A fitted model's guesses for materials that may not exist (not first-principles results)

Q: What does ML-r²SCAN+rVV10 give for Co(0001) on O-ended PdCoO2(0001) (delafossite structure) (remark: this method failed a lab check)?
A: The effective work of adhesion min(W_sep, 2γ_metal) is 3.3 J/m2.